tetragonal Ag₂BeSnSe₄ (silver beryllium tin selenide) [I4̄], (1 1 0) facet | ML-RPBE | *CO adsorption energy ΔE from RPBE: -0.40 eV
orthorhombic intermetallic Y₃Ti(2 0 1) [Pnma] | ML-RPBE | C adsorption energy (RPBE): 0.61 eV
Cs2K5Au3 [Cmc21], (041) surface | an ML model of the study of adsorption in HSE06+D4 (starting from r2SCAN's structures) | hydrogen adsorption energy E_ads at the HSE06-D4 level: -0.30 eV
orthorhombic IrGeTe(0 0 1) [Pbca] | ML-RPBE | *CH₃ adsorption energy ΔE from RPBE: 0.83 eV
orthorhombic intermetallic Zr₄Ni₃Pd(0 0 1) [Pmm2] | ML-RPBE | *COOH adsorption energy ΔE from RPBE: -1.70 eV
rhombohedral intermetallic PdIr(011̄2) [R3̄m] | ML-RPBE | *COOH adsorption energy ΔE from RPBE: -0.66 eV
Ti2PdZn [I4/mmm], (112) surface | ML-r2SCAN | ΔE_OH* (r2SCAN): -2.21 eV
CsRbCa2Sb2 [P4mm], (001) surface | ML-BEEF-vdW, on RPBE's structures | ΔE_ads of Cl* (DFT, BEEF-vdW): -1.28 eV